Surrogate-model predictions

With ML-predicted hybrid DFT (HSE06), we obtain for a tin–potassium defect pair (Sn_Hf–K_i) in monoclinic HfO2 in #14 (remark: shallow levels aren't counted) a (+1/-1) thermodynamic transition level above the valence band edge of 4.25 eV.